| compound | space group | functional | formation energy from the elements [eV per atom] |
|---|---|---|---|
| Sc2(HPO3)3 | P63/m | ML-HSE | -2.30 |